Estimates for ideal, clean interfaces

Fm-3m ZrN(100) on Fm-3m CdF2(111) by estimated r2SCAN+rVV10 (remark: this method failed a lab check: work of separation) → work of separation W_sep 1.92 J/m2
Ta₂Se(001) (P4/nmm)/MgSc₂S₄(100) (Fd3̄m) stack by estimated r2SCAN+rVV10 (remark: this method failed a lab check: work of separation) → work of separation W_sep 0.35 J/m2
Sr(101̄0) (P6₃/mmc)/VRh₃(100) (Pm3̄m) stack by estimated r2SCAN+rVV10 → work of separation W_sep 2.47 J/m2
TiSb₂(101) (I4/mcm)/Nb₃B₂(110) (P4/mbm) stack by estimated r2SCAN+rVV10 → work of separation W_sep 3.42 J/m2
La₂Si₂O₇(001) (P2₁/c)/CaCl₂(110) (Pnnm) stack by estimated r2SCAN+rVV10 → work of separation W_sep 1.07 J/m2
FeNi₃(111) (Pm3̄m)/Ga₂O₃(0001) (R3̄c) stack by estimated r2SCAN+rVV10 (remark: this method failed a lab check: work of separation) → work of separation W_sep 1.66 J/m2
Ta(110) (Im3̄m)/Sc₂C(011̄1) (P3̄m1) stack by estimated r2SCAN+rVV10 → work of separation W_sep 3.25 J/m2
FePd(101) (P4/mmm)/BaHBr(001) (P4/nmm) stack by estimated r2SCAN+rVV10 (remark: this method failed a lab check: work of separation) → work of separation W_sep 0.58 J/m2
NbB₂(112̄0) (P6/mmm)/Cr₃C(001) (Pnma) stack by estimated r2SCAN+rVV10 → work of separation W_sep 5.88 J/m2
PdGe(011) (Pnma)/Hf₃Te₂(001) (I4/mmm) stack by estimated r2SCAN+rVV10 → work of separation W_sep 0.6 J/m2
Fm-3m Ir2P(110) on Fd-3m MgAl2O4(110) by estimated r2SCAN+rVV10 (remark: this method failed a lab check: work of separation) → work of separation W_sep 1.48 J/m2
PrHg(100) (Pm3̄m)/Ta₂AlC(0001) (P6₃/mmc) stack by estimated r2SCAN+rVV10 → work of separation W_sep 3.16 J/m2
Si(111) (Fd3̄m)/BiO₂(001) (C2/c) stack by estimated r2SCAN+rVV10 → work of separation W_sep 3.66 J/m2
MgPd(110) (Pm3̄m)/Pd₂₀Te₇(112̄0) (R3̄) stack by estimated r2SCAN+rVV10 → work of separation W_sep 2.33 J/m2
F-43m GaAs(111)B on Fm-3m Mg2Sn(111) by estimated r2SCAN+rVV10 → work of separation W_sep 1.28 J/m2
P-3m1 Ti2O(10-10) on P4/mmm TaRu(111) by estimated r2SCAN+rVV10 → work of separation W_sep 5.01 J/m2
Im-3m Cr(111) on Cmcm ZrSi(001) by estimated r2SCAN+rVV10 → work of separation W_sep 3.5 J/m2
K₂PdCl₄(001) (P4/mmm)/K₂PdCl₆(100) (Fm3̄m) stack by estimated r2SCAN+rVV10 → work of separation W_sep 0.64 J/m2
Cmcm VB(010) on I4/mcm W5Si3(100) by estimated r2SCAN+rVV10 → work of separation W_sep 3.62 J/m2
P6/mmm NdGa2(10-11) on P-62m TaN(10-10) by estimated r2SCAN+rVV10 → work of separation W_sep 3.16 J/m2
La(0001) (P6₃/mmc)/Nb₅Ge₃(110) (I4/mcm) stack by estimated r2SCAN+rVV10 → work of separation W_sep 2.89 J/m2
Ti₃O(0001) (P3̄1c)/InAs(111)A (F4̄3m) stack by estimated r2SCAN+rVV10 (remark: this method failed a lab check: work of separation) → work of separation W_sep 2.56 J/m2
Fd-3m HfMo2(110) on P63/mmc Dy(10-10) by estimated r2SCAN+rVV10 → work of separation W_sep 3.57 J/m2
P63/mmc Ru(10-10) on Fm-3m ZrN(100) by estimated r2SCAN+rVV10 → work of separation W_sep 3.52 J/m2
Fd-3m C(111) on F-43m TaRuSb(110) by estimated r2SCAN+rVV10 → work of separation W_sep 4.26 J/m2
Th(111) (Fm3̄m)/La₂O₃(0001) (P3̄m1) stack by estimated r2SCAN+rVV10 (remark: this method failed a lab check: work of separation) → work of separation W_sep 1.28 J/m2
Tc(101̄1) (P6₃/mmc)/CdP₂(100) (Pna2₁) stack by estimated r2SCAN+rVV10 (remark: this method failed a lab check: work of separation) → work of separation W_sep 2.97 J/m2
Pt(110) (Fm3̄m)/RbLuSe₂(101̄4) (R3̄m) stack by estimated r2SCAN+rVV10 (remark: this method failed a lab check: work of separation) → work of separation W_sep 1.56 J/m2
La₄Ti₃O₁₂(101̄4) (R3̄)/Cu₂ZnSnS₄(100) (I4̄) stack by estimated r2SCAN+rVV10 → work of separation W_sep 1.18 J/m2
Pt(110) (Fm3̄m)/NiS(022̄1) (R3m) stack by estimated r2SCAN+rVV10 → work of separation W_sep 2.68 J/m2
P6/mmm CoSn(10-10) on P-3m1 SiTe2(10-10) by estimated r2SCAN+rVV10 → work of separation W_sep 1.36 J/m2
InTe(111) (Fm3̄m)/Si(110) (Fd3̄m) stack by estimated r2SCAN+rVV10 (remark: this method failed a lab check: work of separation) → work of separation W_sep 1.51 J/m2